Estimates, from a fitted model

Update: Sr$_{5}$Bi$_{3}$ ML-estimated modulus of rigidity is 18.0 GPa. CsKSi$_{2}$O$_{5}$ shows an ML-estimated Hill shear modulus of around 24 GPa.